This document contains no calculations or measurements, only machine-learned estimates of what each named method would give. Some random noise has been added.

This section concerns Ga substituting for Si at the interface that SiGe(001) forms with ScAl3 (remark: an idealized interface), whose bulk-to-interface transfer energy (dopant energy at the best interface site minus that in the semiconductor) in surrogate r²SCAN is -0.66 eV.
The surrogate r²SCAN functional places the dopant segregation energy (positive if the dopant prefers the semiconductor interior to every interface site) for an extra F atom between lattice sites at the interface between BaSi and Ge(111) (remark: an idealized interface) at -3.5 eV.
Within surrogate r²SCAN, the solute segregation energy (energy with the dopant at its preferred interface site less that with it in the semiconductor) for one Na atom in an interstitial position located at the SiGe(001)/V3Si boundary (remark: an idealized interface) comes to -0.5 eV.
The dopant segregation energy (positive if the dopant prefers the semiconductor interior to every interface site) for substitutional Ga at an interface site in the Nb/Si(110) stack (remark: an idealized interface), according to surrogate r²SCAN, is -0.72 eV.
Surrogate r²SCAN segregation energy (dopant energy at the best interface site minus that inside the semiconductor) for an interface between NbIr and Si(001) containing substitutional C (remark: an idealized interface): -1.6 eV.
Here the interfacial segregation energy (energy at the preferred interface site, taking the semiconductor interior as zero) for one Ru atom in an interstitial position at the interface between Bi and Si(111) (remark: an idealized interface) is given by surrogate r²SCAN as -0.6 eV.
Here the bulk-to-interface transfer energy (dopant energy at the best interface site minus that in the semiconductor) for vanadium at an interstitial site at the interface of Er3Si5 on Ge(110) (remark: an idealized interface) is given by surrogate r²SCAN as -3.2 eV.
Evaluating the interface segregation energy for an extra Hf atom between lattice sites at the interface of Mo on Si(110) (remark: an idealized interface) with surrogate r²SCAN gives about -3.4 eV.
For interstitial Li located at the Si(001)/Sn boundary (remark: an idealized interface), we find the surrogate r²SCAN solute segregation energy (energy with the dopant at its preferred interface site less that with it in the semiconductor) to be about -0.8 eV.
Entry for Ge occupying one Si site at the buried interface of ScNi2Ga (relaxed from COD 1523490)-covered Si(110) (remark: an idealized interface): surrogate r²SCAN segregation energy (energy change on moving the dopant from inside the semiconductor to its most stable interface site) = 0.3 eV.
The short answer is that the surrogate r²SCAN best-site segregation energy for one C atom in an interstitial position at an interface site in the EuSi2 (ThSi2 type)/Si(110) stack (remark: an idealized interface) is about -2.97 eV.
For the dopant segregation energy (positive if the dopant prefers the semiconductor interior to every interface site) for a substitutional Si atom located at the Ge(001)/Mg boundary (remark: an idealized interface), the surrogate r²SCAN value is 0.01 eV.
The interface segregation energy that surrogate r²SCAN assigns to substitutional As on the Ge site at an interface site in the C49-TiSi2/Ge(001) stack (remark: an idealized interface) is -1.8 eV.
Checked the surrogate r²SCAN segregation energy for one Bi atom in place of a host Si atom at the BaGe/Si(001) interface (remark: an idealized interface) and got -1.5 eV.
Turning to an interface between TiPdGe and Si(001) containing one Pd atom in an interstitial position (remark: an idealized interface), the surrogate r²SCAN bulk-to-interface transfer energy (dopant energy at the best interface site minus that in the semiconductor) amounts to -1.1 eV.
Going by surrogate r²SCAN, the solute segregation energy (energy with the dopant at its preferred interface site less that with it in the semiconductor) for Sb on a host lattice site at the interface between Zr (hcp) and Si(111) (remark: an idealized interface) should be -1.1 eV.
Result for one Be atom in place of a host Si atom at the interface of BaSi on Si(001) (remark: an idealized interface), surrogate r²SCAN level, segregation energy (dopant energy at the best interface site minus that inside the semiconductor): -1.56 eV.
If you need the dopant segregation energy (positive if the dopant prefers the semiconductor interior to every interface site) for N at an interstitial site at the buried interface of CaGe2 (CaSi2 type)-covered Si(111) (remark: an idealized interface), surrogate r²SCAN gives -2.7 eV.
